These calculated values have been blurred a little, so none is exact

Calculations on a missing Ga atom beside P at a N site in wurtzite GaN with approximate HSE06 (remark: P_N–v_Ga(0) can rearrange into a lower defect; P_N–v_Ga can rearrange into a lower defect) yield a 0/-1 level relative to the VBM of 0.69 eV.